# Estimates from a network trained on simulations (not calculations)

Calculations on Ba3Mn2In5WO17 [P321] with ML-r2SCAN+U and HSE06 yield a maximum k_t² of 1.06 %.
Calculations on ZnSe4N2S4O8F12 [Fdd2] with ML-r2SCAN+rVV10 shifted to the HSE06 gap yield a direct absorption coefficient at 589 nm of 0.0 per μm.
Calculations on BeZn2CdPb2S6 [P1] with ML-DFT-r2SCAN yield an elastic tensor component C11 of 80 GPa.
Calculations on Fm-3m MgSe(100) on P42/mnm SnO2(110) with ML-r2SCAN+rVV10 yield a shortest nearest-neighbor distance across the interface of 2.01 Å.